Surrogate-model predictions

Calculations on diffusion of Be-site Ta via Be vacancies in wurtzite beryllia (doubly negative) with ML-r²SCAN yield a migration barrier of 2.5 eV.
Calculations on S interstitial migration in rutile stannic oxide (doubly negative) with estimated r²SCAN yield a migration barrier of 0.48 eV.